Estimates for ideal, clean interfaces

formula; theory; remark; work of separation (WoS) [J/m^2]
film of tetragonal Ti5Te4(100) on TaN(10-11) (P-6m2); surrogate r²SCAN+rVV10; -; 1.66
film of rock-salt HgPo(100) on tetragonal CaHCl(001); surrogate r²SCAN+rVV10; this method failed a lab check: work of separation; 0.3
film of L12 CuAu3(110) on rhombohedral Bi(01-12); surrogate r²SCAN+rVV10; -; 1.5
film of cubic TiNiSn(110) on orthorhombic Ag2SO4(011); surrogate r²SCAN+rVV10; -; 2.11
film of orthorhombic PtGe(011) on hexagonal WC(10-10); surrogate r²SCAN+rVV10; -; 2.33
film of cubic MgAu(110) on orthorhombic LaGaO3(100); surrogate r²SCAN+rVV10; this method failed a lab check: work of separation; 1.53
P63/mmc Cr2AlC(0001) on Pm-3m YMg(110); surrogate r²SCAN+rVV10; -; 3.35
film of tetragonal CuGaTe2(110) on cubic BeSe(110); surrogate r²SCAN+rVV10; -; 0.2